{"compound": "TiMnGeO6", "space_group": "P42nm", "method": "ML-r2SCAN+U and HSE06", "ω_LO,max [1/cm]": 825}